ML estimates for materials that may not exist (not simulated directly):

| Crystal | Space group | Theory | Bulk modulus K [GPa] |
|---|---|---|---|
| O₁₂P₄RbY | P2₁/c | ML-r²SCAN | 45.4 |